CdS (10-10)/Au5Sn interface by ML-r2SCAN with HSE06 band edges (remark: this method failed a lab check) -> electron Schottky barrier 0.41 eV